All results below come from a machine-learned surrogate that estimates what the named method would give; none is a calculation or measurement. Some random noise has been added.

For the binding energy of the complex (neutral defects, isolated defects minus complex) of a substitutional Ti impurity at the Sn site neighboring a B interstitial defect in α-tin monoxide (P4/nmm, No. 129), estimated DFT-HSE06 yields -0.19 eV.
For the pairing energy for neutral defects (> 0 is attractive) for the (Au_Ge + Sc_i) complex in tetragonal GeO2, the estimated DFT-HSE06 value is about 3.66 eV.
The binding energy (isolated defects minus complex) for neutral pair from neutral constituents that estimated DFT-HSE06 assigns to a P–Mn defect pair (P_Zn–Mn_i) in ZnTe (zinc telluride) is 2.6 eV.
Estimated DFT-HSE06 puts the pairing energy (neutral defects, positive = bound) for the Ru-Cl pair (Ru<sub>i</sub>–Cl<sub>i</sub>) in 2H-WSe<sub>2</sub> at about 1.4 eV.
The predicted binding energy (positive if they attract) (between neutral defects) for the complex formed by vanadium substituting for gallium and an interstitial fluorine atom in alpha-GaN, using estimated DFT-HSE06, is about 3.3 eV.
In the estimated DFT-HSE06 description of a Na–S defect pair (Na_i–S_O) in bixbyite In2O3 (Ia-3), the pair binding energy for neutral pair from neutral constituents (isolated defects minus complex) is -0.27 eV.
This section concerns a complex of a scandium interstitial and a gold interstitial in zinc-blende gallium antimonide, whose binding energy (positive if they attract) (between neutral defects) in estimated DFT-HSE06 is 0.7 eV.
The E$_{bind}$ (positive if bound) for neutral defects that estimated DFT-HSE06 assigns to $\mathrm{v_{Zr}}$–$\mathrm{Ca_{Si}}$ in ZrSiO$_{4}$ (I4$_{1}$/amd) is about 5.5 eV.
Applied to Be on Si's site next to H on C's site in 4H-SiC (P63mc), estimated DFT-HSE06 gives the binding energy (neutral pair from neutral constituents, positive = bound) as 2.6 eV.
